Surrogate-model predictions for known or invented materials:

Compound & Space group & System & Functional & Remark & Result \\
\hline
Ni$_9$Ga$_2$Te & P4/mmm & (103) surface plane & ML-r2SCAN+rVV10 & - & surface energy per unit area 1.97 J m-2 \\
a-TiO$_{1.45}$N$_{0.36}$/InSb heterojunction & - & - & ML-r2SCAN with hybrid band edges & a learned potential made the glass; this method failed a lab check & electron injection barrier 1.44 eV \\
Mg$_2$TeS & Pnma & - & ML-r2SCAN+rVV10 & - & hole mass 0.90 mₑ \\
Na2BiCrF8 & Cmmm & - & ML-r2SCAN+U, with HSE06's ε∞ & - & ε(0) 7.6 \\
BaSrTl$_4$Se$_8$ & C2 & - & ML-r2SCAN+rVV10 & without LO-TO splitting & maximum zone-center phonon frequency (no LO-TO splitting) 214 cm⁻¹ \\
Cu4CoGe2S7 & C2 & neutral Co vacancy, Co-rich & ML-r2SCAN & - & formation energy 1.52 eV \\
Cmcm ZrGe2(010) on P4mm PbTiO3(210) & - & - & ML-r2SCAN+rVV10 with HSE06 band edges & this method failed a lab check & Schottky barrier Φ$_n$ 0.41 eV \\
a-(La$_2$O$_3$)$_{0.724}$(HfO$_2$)$_{0.276}$ & - & - & ML-r2SCAN+rVV10 & a learned potential made the glass & modulus of elasticity in tension 85 GPa \\